Surrogate-model predictions

Substitutional Ba on the Hf sublattice next to a Cr atom at an interstitial site in monoclinic HfO2 (P21/c) was studied in surrogate HSE06, where its reaction energy gain for Ba_Hf(-2) + Cr_i(+2) → Ba_Hf–Cr_i(0) equals 1.5 eV. Lu_Si + V_Si complex, q = +1 in SiC (3C) was studied in estimated r2SCAN, where its activation energy for migration equals 6.2 eV.